Formula; Space group; System; Method; Remark; Result
SnHgAg2Te3S; Cm; bromine-on-tellurium substitution; ML-DFT-HSE06; further charges may be stable; (+/0) defect level above the top of the valence band 0.50 eV
Hf4Tc8RuRh4; I4/mmm; -; ML-DFT-r2SCAN; -; elastic shear modulus 102 GPa
Zr14.1La11.6Si9.5O64.7 glass; -; -; an ML model of a learned potential; -; density ρ 4.97 g/cm3
ytterbium disilicide; Cmcm; -; ML-DFT-PBEsol; -; estimated electronic band gap 0.00 eV